Estimates, from a fitted model

# ML-estimated band gap [eV]; ML-estimated highest phonon frequency [cm⁻¹]; ML-estimated thermal conductivity [W m⁻¹ K⁻¹]; ML-estimated point of fusion [K]
AgGa$_{0.3}$In$_{0.7}$Te$_2$ (I$\bar{4}$2d, no. 122) 1.1 197 1.1 1000
RbEuBr$_3$ 3.0 155 0.8 957
Dy$_4$TiSe$_{1.6}$Te$_{2.4}$O$_4$ 0.23 556 1.7 1806
Ba$_2$ZnO$_2$Cu$_2$Se$_2$ 2.2 432 1.5 1474
YSm$_2$FO$_4$ 5.2 625 2.2 2403
ScFeF$_6$ 4.5 646 3.9 1132
GeS1.6O0.4 3.4 736 2.9 1021
Na3SiCl5O11 4.1 1017 1.4 491
VFeW$_{0.04}$Mo$_{0.96}$O$_7$ 2.2 993 2.3 1245
Ag2Br2C3H12N6O3 3.9 3506 0.75 480
Ba$_4$Ge$_{1.2}$Si$_{1.8}$O$_{10}$ 5.3 983 1.8 1849
Rb2Te0.06Bi8Se12.94 0.48 175 0.57 1017
NaNdTe2O6 3.7 744 1.2 1216
Ba0.75Cu1.31Zn1.02Ge0.57Si0.41Se4 1.9 402 0.64 1187
DySCl (P4/nmm) 3.4 316 1.7 1478
KBaCr$_5$O$_9$ 2.4 703 3.2 2086
K2MnV3.9P0.1O12 1.7 1001 1.9 1147
Ce$_{0.8}$La$_{0.2}$Br$_3$ 3.8 185 0.70 1018
RbFe$_3$SbTe$_2$Se$_3$ 0.62 286 1.3 1038
BaAlAgSe3 2.6 346 0.54 1268
PrZnO3 3.5 629 3.0 1667
PrFeY$_5$O$_{10}$ 2.6 670 2.2 2195
Ag$_3$MoO$_4$F 3.0 849 0.8 887
SmZnP$_{0.05}$As$_{0.95}$O 1.9 455 2.9 1856